Surrogate-model predictions

According to ML-estimated r2SCAN+rVV10, Fm-3m MgO(100) on P-43m Cu3TaTe4(100) has an interfacial work of separation of 0.61 J m⁻².

At the ML-estimated r2SCAN+rVV10 level, P21/m HfSe3(001) on P63/mmc Na3Sb(0001) shows an interfacial work of separation of 0.57 J m⁻².

At the ML-estimated r2SCAN+rVV10 level, Pm3̄m LuPd(110) deposited on R3̄m Sr₂NBr(101̄4) (remark: this method failed a lab check: work of separation) shows an interfacial work of separation of 0.89 J m⁻².

According to ML-estimated r2SCAN+rVV10, P6₃/mmc Be(0001) deposited on I4̄2m V₃S(101) has an interfacial work of separation of 3.17 J m⁻².

At the ML-estimated r2SCAN+rVV10 level, Ga(010) in contact with WO₃(001) (remark: this method failed a lab check: a work of adhesion's change between two substrates) shows an interfacial work of separation of 0.87 J m⁻².

According to ML-estimated r2SCAN+rVV10, P6₃/mmc Ti(101̄1) deposited on 6H SiC(0001)B (remark: this method failed a lab check: work of separation) has an interfacial work of separation of 6.01 J m⁻².

According to ML-estimated r2SCAN+rVV10, Fm3̄m PbSe(100) deposited on Fdd2 Ba₃P₄(110) has an interfacial work of separation of 0.67 J m⁻².

According to ML-estimated r2SCAN+rVV10, Ca(111) in contact with PdSi(011) (remark: this method has passed no lab check, and failed one on pairs that react) has an interfacial work of separation of 2.54 J m⁻².

At the ML-estimated r2SCAN+rVV10 level, Fd3̄m NdMg₂(100) deposited on Pm3̄m ErMg(100) shows an interfacial work of separation of 2 J m⁻².

According to ML-estimated r2SCAN+rVV10, Pm3̄m FeNi₃(110) deposited on P4₁2₁2 TeO₂(110) (remark: this method failed a lab check: work of separation) has an interfacial work of separation of 2.27 J m⁻².

At the ML-estimated r2SCAN+rVV10 level, Cd(0001) on K-ended KMgF3(001) (cubic perovskite structure) (remark: this method failed a lab check: a work of adhesion's change between two substrates) shows an interfacial work of separation of 0.25 J m⁻².

At the ML-estimated r2SCAN+rVV10 level, Pnma NiGe(011) on Fm-3m LiCl(100) (remark: this method failed a lab check: work of separation) shows an interfacial work of separation of 0.27 J m⁻².

According to ML-estimated r2SCAN+rVV10, Pm3̄m BaSnO₃(100) deposited on Cmcm Sr₂Ta₂O₇(010) has an interfacial work of separation of 1.23 J m⁻².

At the ML-estimated r2SCAN+rVV10 level, RuAl(110) in contact with TiO2-terminated SrTiO₃(001) (remark: this method failed a lab check: a work of adhesion's change between two substrates) shows an interfacial work of separation of 1.69 J m⁻².

At the ML-estimated r2SCAN+rVV10 level, Fm3̄m Co₂MnSi(211) deposited on I4₁/amd Sn(110) shows an interfacial work of separation of 2.48 J m⁻².

According to ML-estimated r2SCAN+rVV10, Fm3̄m TiN(100) deposited on R3̄m CaCN₂(011̄2) (remark: this method failed a lab check: work of separation) has an interfacial work of separation of 0.8 J m⁻².

According to ML-estimated r2SCAN+rVV10, Pmmn Cu₃Al(100) deposited on Pnma YCrO₃(110) (remark: this method failed a lab check: work of separation) has an interfacial work of separation of 1.39 J m⁻².

At the ML-estimated r2SCAN+rVV10 level, P6₃/mmc Ti(0001) deposited on P2₁/m PbTi₃O₇(100) (remark: this method failed a lab check: work of separation) shows an interfacial work of separation of 3.01 J m⁻².

According to ML-estimated r2SCAN+rVV10, P4/mmm Ba₂Nb₅O₉(001) deposited on P6₃/mmc MoSe₂(0001) (remark: this method failed a lab check: work of separation) has an interfacial work of separation of 0.98 J m⁻².

At the ML-estimated r2SCAN+rVV10 level, Fm3̄m LiBr(100) deposited on Pnma CaZrO₃(100) shows an interfacial work of separation of 0.63 J m⁻².

At the ML-estimated r2SCAN+rVV10 level, P6₃/mmc Mg(0001) deposited on I4₁/amd HfSiO₄(101) (remark: this method failed a lab check: work of separation) shows an interfacial work of separation of 1.33 J m⁻².

According to ML-estimated r2SCAN+rVV10, P6₃/mmc Zr₃Al₃C₅(0001) deposited on P6₃/mmc AgCoO₂(0001) (remark: this method failed a lab check: work of separation) has an interfacial work of separation of 2.41 J m⁻².

According to ML-estimated r2SCAN+rVV10, Fm3̄m SnTe(100) deposited on Pm3̄m Mg₃NF₃(100) has an interfacial work of separation of 0.51 J m⁻².

At the ML-estimated r2SCAN+rVV10 level, Fm-3m Au(100) on Pm-3m NdZn(110) shows an interfacial work of separation of 2.91 J m⁻².